Approximate values from a learned model for known or invented materials (not first-principles results).

With ML-r²SCAN+rVV10 with HSE06 band edges, we obtain for R-3m PtCoO2(0001) on R-3m CuCrO2(11-20) (remark: this method failed a lab check) an electron barrier of 1.78 eV.